Estimates, from a fitted model

At 300 K, Cl5Pb2Rb has an ML-estimated melting temperature of 755 K.
At 300 K, Ni3H16C3Se4N2O14 has an ML-estimated volume per atom of 10.11 Å³.